Rough figures, taken from calculations and perturbed at random

compound, space group, system, functional, remark, result
monoclinic hafnia, "P2₁/c, #14", pair made of scandium substituting for hafnium and tungsten substituting for hafnium, approximate DFT-HSE06, -, transition level above valence band (-1/-2) 5.35 eV
zinc-blende gallium antimonide, "F4̄3m, #216", pair made of beryllium substituting for gallium and silicon substituting for antimony, approximate DFT-HSE06, -, binding energy (positive if they attract) (Fermi level at the valence band's top) -0.64 eV
2H-tungsten disulphide, -, pair made of niobium substituting for tungsten and a tungsten monovacancy, approximate DFT-HSE06, -, binding energy (positive if they attract) (Nb_W(-1) + v_W(0) → Nb_W–v_W(-1)) -0.08 eV
diamond cubic silicon, "Fd3̄m, #227", pair made of a carbon substitutional and an interstitial chromium atom, approximate DFT-HSE06, -, binding energy (positive if they attract) (C_Si(0) + Cr_i(+1) → C_Si–Cr_i(+1)) -0.55 eV
bixbyite indium(III) oxide, "Ia3̄, #206", pair made of aluminum substituting for indium and aluminum substituting for indium, approximate DFT-HSE06, -, binding energy (positive if they attract) (Fermi level at the conduction band's bottom) -0.68 eV
HZO, "Pc, #7", "pair made of fluorine substituting for oxygen and silicon substituting for hafnium, an ordered alloy", approximate DFT-HSE06, some electrons of F_O–Si_Hf(-3) may be the host's own; some electrons of F_O–Si_Hf(-5) may be the host's own; F_O–Si_Hf(-5) may not be converged, transition level above valence band (-3/-5) 5.31 eV
anatase titania, "I4₁/amd, #141", magnesium substituting for titanium, approximate DFT-HSE06, the host may rearrange around Mg_Ti(+2); the host may rearrange around Mg_Ti(+1), transition level above valence band (+2/+1) 0.56 eV
c-boron nitride, -, pair made of carbon substituting for nitrogen and sulfur substituting for nitrogen, approximate DFT-HSE06, -, binding energy (positive if they attract) (C_N(0) + S_N(+1) → C_N–S_N(+1)) 0.57 eV
zinc-blende SiGe, "F4̄3m, #216", "pair made of boron substituting for germanium and antimony substituting for silicon, an ordered alloy", approximate DFT-HSE06, -, binding energy (positive if they attract) (B_Ge(-1) + Sb_Si(+1) → B_Ge–Sb_Si(0)) 0.29 eV
zinc-blende CdTe, F-43m, In on Cd's site next to a vacancy of Te, approximate DFT-HSE06, -, binding energy (positive if they attract) (In_Cd(+1) + v_Te(0) → In_Cd–v_Te(+1)) 0.86 eV
SnO, P4/nmm, "K migration by the interstitial mechanism, tetragonal, charge +1", approximate DFT-r2SCAN, -, migration barrier (within the (0 0 1) plane) 0.53 eV
alpha-aluminum oxide, -, pair made of carbon substituting for oxygen and an oxygen monovacancy, approximate DFT-HSE06, -, binding energy (positive if they attract) (between neutral defects) 1.89 eV